Estimates, from a fitted model

ML-estimated formation enthalpy [eV/atom]:
FeF5: -1.70
Cs3Cu2F7: -2.48
Ta2Te2Se9: -0.44
Co2MnSb: -0.16
Tl2RbErCl6: -1.92
BrSi3: -0.28
BiS0.2Se0.8Cl: -0.67
BaCd2I4Cl2: -1.37